Rough figures, taken from calculations and perturbed at random

Calculations on interstitial Al diffusion in trigonal SiO₂ (silica) (P3₂21, trigonal) (α-quartz, 3+ charge state) with approximate r2SCAN meta-GGA yield a migration energy (Em) parallel to [0 0 1] of 0.42 eV.
With approximate r2SCAN meta-GGA, we obtain for interstitial Cl diffusion in rhombohedral LaAlO₃ (lanthanum aluminate) (R3̄c, rhombohedral) (rhombohedral, 1+ charge state) an energy barrier for three-dimensional migration of 1.31 eV.
Calculations on a complex of antisite C on the Si sublattice and antisite Si on the C sublattice in 4H-silicon carbide with approximate HSE06 hybrid DFT yield a binding energy Eb for (C_Si-Si_C)⁺¹ formed from C_Si⁰ + Si_C⁺¹ (positive means attraction) of 2.31 eV.
Calculations on Sn migration by the vacancy mechanism in BN (F-43m) (zinc-blende, on B's site, paired with a vacancy of B, charge -2) with approximate r2SCAN meta-GGA yield an energy barrier for three-dimensional migration of 4.36 eV.
Calculations on an aluminum–oxygen divacancy in corundum (alumina) with approximate HSE06 hybrid DFT (remark: v_Al–v_O(+3) can rearrange into a lower defect; the host may rearrange around v_Al–v_O(+3); the host may rearrange around v_Al–v_O(+2)) yield a triple donor level (+3/+2) above Ev of 0.41 eV.
With approximate HSE06 hybrid DFT, we obtain for a complex of a substitutional B atom and a substitutional Ge atom in diamond (carbon) a binding energy Eb for Fermi energy at the valence band edge (positive means attraction) of 1 eV.
Calculations on Hf on Ga's site next to Hf on Ga's site in β-Ga2O3 (C2/m) with approximate HSE06 hybrid DFT yield a binding energy Eb for Fermi level at the host's own trapped hole's level (positive means attraction) of -0.31 eV.
With approximate HSE06 hybrid DFT, we obtain for interstitial Ni diffusion in orthorhombic Si₂N₂O (disilicon dinitride oxide) (Cmc2₁, orthorhombic) (orthorhombic, neutral charge state) a migration energy (Em) parallel to [0 0 1] of 0.51 eV.